{"formula": "hexagonal LaNa2", "sg": "P6_3/mmc", "xc": "ML-r²SCAN", "intrinsic resistivity at 300 K [μΩ-cm]": 82}